# Predictions of a model fitted to DFT for possibly hypothetical materials (not first-principles results)

Calculations on monolayer GeSe on Mo(100) with ML-r2SCAN+rVV10 yield an unrelaxed separation energy per unit area of 5.0 J/m2.
With ML-r²SCAN, we obtain for a (100)-oriented La₅Zn₂CN surface [P4̄2m, No. 111] a r2SCAN E_ad(CO) of -2.5 eV.
Calculations on nitrogen substituting for selenium in lanthanum oxyselenide (La₂O₂Se) [P3̄m1, No. 164] with ML-r2SCAN with HSE06 band edges (remark: further charges may be stable) yield a (+/0) defect level above the top of the valence band of 0.7 eV.
With ML-HSE06+SOC, we obtain for the In₀.₃₇₅Ga₀.₆₂₅P₀.₃₁₂₅Sb₀.₆₈₇₅/GaSb interface, coherently strained to (001)-oriented GaSb (remark: this method failed a lab check) a conduction band step from In₀.₃₇₅Ga₀.₆₂₅P₀.₃₁₂₅Sb₀.₆₈₇₅ to GaSb of 0.3 eV.
Calculations on SrCu₃As₂ [C2/m, No. 12] with ML-r²SCAN yield an E_f of -0.5 eV per atom.
Calculations on CsBaSr₂Fe₇Al₉N₁₆ [P1, No. 1] with ML-r²SCAN yield an optical dielectric constant calculated with r2SCAN of 7.5.
With ML-HSE, we obtain for Na₂RbRh₃F₁₂ [R3̄m, No. 166] a predicted band gap of 3.4 eV.
Calculations on Al(001) on top of SrO(110) with ML-r2SCAN+rVV10 (remark: this method failed a lab check) yield a work of separation W_sep of 1.6 J/m2.